Surrogate-model predictions for known or invented materials:

When CeHfMg4Ge2N8 [#9] is calculated with ML-DFT (r2SCAN) (remark: without LO-TO splitting), the highest zone-center phonon frequency is 783 cm-1.